| formula | functional | remark | mass density [g cm⁻³] |
|---|---|---|---|
| amorphous La55Hf42Ta3 oxide | ML-r²SCAN+rVV10 | a learned potential made the glass | 7.5 |
| amorphous Co48B23Fe25Ta4 | ML-r²SCAN | a learned potential made the glass | 8.6 |